According to ML-HSE06 hybrid DFT, amorphous Mg0.51Si0.49O0.74N0.5 (remark: a learned potential made the glass) has a predicted gap with tail states of 4.00 eV.